# Approximate values from a learned model for materials that may not exist (not first-principles results)

ML-DFT-r2SCAN predicts that Hf3Zr2Bi4 (C2/m) has a plasma frequency of 2.58 eV.
ML-r²SCAN+rVV10 predicts that FrPaS3 (P-43m) has a shear modulus of 26.0 GPa.